Estimates, from a fitted model

# ML-estimated melting point T_m [kelvins]; ML-estimated mean atomic volume [Å³]; ML-estimated Young's modulus E [GPa]; ML-estimated bulk modulus [GPa]
InCl₃ (indium trichloride): 680 26.5 20.0 13.4
SrMgGeO4 (Ama2): 1900 14.23 112 86
Rb0.37Cs0.63Cl: 880 36.3 21.3 17.3
BaCl₃Rb: 1000 35.1 23.4 20.9
monoclinic H₄Si (P2₁/c, monoclinic): 110 13.66 7.9 3.72
Nb₃.₆₉Sn₀.₃₁: 2200 18.24 121 174
Ni5S3: 1300 13.34 142 129
AgMn₃P₂: 1300 15.19 120 86
AgIn₅PtS₉: 1300 22.3 63 69
cubic HoO (holmium(II) oxide) (Fm-3m, cubic): 2900 13.74 217 152
Cs₀.₄₆K₀.₅₄Cl: 930 34.7 21.8 17.2
TlI₃ (thallous triiodide): 490 41.3 15.2 10.3
cubic Ni₄Te₁₁ (Fm-3m, cubic): 970 23.9 71 57
Cl₃Cu₂Rb: 530 24.9 21.8 17.8
Na2ZnGeS4: 1100 21.9 39.0 34.5
VPd8 (I4/mmm): 1500 14.51 179 193